{"formula": "triclinic intermetallic Sc₁₃Ga₂", "sg": "P1̄, No. 2", "xc": "ML-r2SCAN meta-GGA", "resistivity at 300 K [μΩ cm]": 188}